Estimates, from a fitted model

# ML-estimated formation enthalpy [eV/atom]; ML-estimated volume per atom [Å³]
AmSeF | -3.0, 19.38